# Predictions of a model fitted to DFT (not simulated directly)

Formula & Functional & Remark & Effective work function (EWF) [eV] \\
\hline
crystalline Mg3ScC4/amorphous HfO2 interface & ML-r2SCAN & a learned potential made the glass; this method failed a lab check & 3.39 \\
crystalline W3YC4/amorphous HfO2 interface & ML-r2SCAN & a learned potential made the glass; this method failed a lab check & 3.92 \\
crystalline Hf3Mo/amorphous Al2O3 interface, interfacial oxygen 7 nm⁻² & ML-r2SCAN & a learned potential made the glass; this method failed a lab check & 3.35 \\
crystalline Zr3Hf on amorphous Al2O3 with 4.5 O/nm² between them & ML-r2SCAN & a learned potential made the glass; this method failed a lab check & 3.58 \\
largely disordered Pb3Ti/amorphous HfO2 interface & ML-r2SCAN & a learned potential made the glass; this method failed a lab check & 3.83 \\
Sn3Pt/amorphous HfSiO4 interface & ML-r2SCAN & a learned potential made the glass; this method failed a lab check & 4.48 \\
crystalline Y/amorphous ZrO2 interface & ML-r2SCAN & a learned potential made the glass; this method failed a lab check & 3.51 \\
V3Al/amorphous HfO2 interface, interfacial oxygen 2 nm⁻² & ML-r2SCAN & a learned potential made the glass; this method failed a lab check & 3.83 \\